Er2CuIr2 (P3) by ML-r²SCAN → bandwidth of hyperbolic dispersion 0.000 eV
Pd6 Pt1 Zn1 (R-3, no. 148) by ML-r²SCAN → lowest principal unscreened plasma frequency 3.81 eV